| Compound | Symmetry | Case | Theory | Result |
|---|---|---|---|---|
| ScNb3Ni12 | P4/mmm | - | ML-r²SCAN | ε<sub>2</sub> at 1.5 eV excluding the intraband (Drude) term 42 |
| Sm$_{3}$ScTl$_{4}$S$_{8}$ | R$\bar{3}$m, rhombohedral | - | ML-r²SCAN+rVV10 shifted to the HSE06 gap | direct optical absorption onset E<sub>onset</sub> at 1 μm⁻¹ 3.0 eV |
| Gd<sub>2</sub>Mo<sub>4</sub>O<sub>15</sub> (gadolinium molybdenum oxide) | P2<sub>1</sub>/c | - | ML-r²SCAN shifted to the HSE06 gap | birefringence (λ = 589 nm) 0.04 |
| Sc-Nb-Fe compound Sc<sub>2</sub>NbFe<sub>2</sub> | C2/m | - | ML-r²SCAN | speed of longitudinal sound waves 5.0 km s⁻¹ |
| La-Pd-Sn compound LaPdSn<sub>2</sub> | Cmcm | - | ML-r²SCAN | C66 33 GPa |
| V-Ni-Ir compound V<sub>3</sub>NiIr<sub>4</sub> | I4/mmm | - | ML-r²SCAN | C33 437 GPa |
| Cs<sub>2</sub>CoGeO<sub>4</sub> | Cmc2<sub>1</sub> | 300 K | ML-r²SCAN+U | heat-capacity-weighted phonon–phonon linewidth in per cent of frequency 3.6 |
| monoclinic titanium rhenium oxide (TiReO4) | P2/c | - | ML-r²SCAN+U | C12 197 GPa |
| Rh-Pt-Zn compound Rh<sub>2</sub>Pt<sub>9</sub>Zn | P4/mmm | - | ML-r²SCAN | atomisation energy per atom 5.4 eV atom⁻¹ |
| Cd(VO)<sub>2</sub>(PO<sub>4</sub>)<sub>2</sub> | P2<sub>1</sub>/c | - | ML-r²SCAN+U | highest LO phonon frequency at Γ 1218 1/cm |
| LaZnCuSi<sub>2</sub> (lanthanum zinc copper silicide) | I-4m2 | - | ML-r²SCAN | reflectance at 450 nm 52 % |
| Ge2H3Cl | C2/m | - | ML-r²SCAN with spin–orbit coupling | r²SCAN bandgap including SOC 2.5 eV |